Estimates, from a fitted model

# ML-estimated formation enthalpy [eV/atom]; ML-estimated bulk modulus [GPa]; ML-estimated volume per atom [Å^3]; ML-estimated melting point [kelvin]; ML-estimated highest zone-center phonon frequency [wavenumbers]
GeSb₂: -0.03 40.2 27.1 802 220
Gd2Hf2S7 (Fd-3m): -2.1 82 21.9 1848 390
In₂Li₃Sb₃: -0.41 34.8 24.7 899 280
Ho₃Yb: -0.03 25.7 35.7 1342 130
LaAgS₂O₈: -2.0 69 13.02 1065 1200
Zn₂Te₃S₈: -0.28 25.0 24.6 743 390
YGe₃: -0.53 78 19.80 1240 230
YF2: -3.7 85 14.71 1478 400
RbSI₅: -0.39 9.1 41.0 516 300
Cu₄SnAu: -0.07 127 14.10 1055 230
CrAlMnO₄: -2.7 195 10.36 2144 720
Os₂FeSb: 0.11 236 14.91 1731 240
SrSi₂O₅: -3.3 107 11.97 1586 1100
BaCsCl: -1.6 9.8 52.7 890 140
RbH₂IO₂: -1.1 15.7 19.19 535 2500
B₆Rh₂₀Sn₃: -0.39 236 12.82 1673 560
Ru₃Ba₄O₁₀: -2.2 119 14.57 1699 670
Y₃GeB₃O₁₁: -3.2 177 10.77 1762 1200
CuBa₂Se₃: -1.6 43.6 29.0 1427 200
AuTl₃Se₂: -0.30 23.5 27.9 788 180
GaH₃: 0.17 8.8 13.24 233 2500
Fe₅Be₆Sr: -0.07 114 11.74 1523 590
LaO₁₃: -0.50 20.1 15.19 491 1400
Fe₂₃O₆ (Fm3̄m, no. 225): -0.41 144 11.40 1419 480